Within ML-DFT (r2SCAN), amorphous SiO2/HfO2 with an oxide layer of 75% Tl and 25% Zr (remark: a learned potential made the glass; this method failed a lab check; the HfO2 is largely crystalline) is found to have a V_t shift of -0.98 V.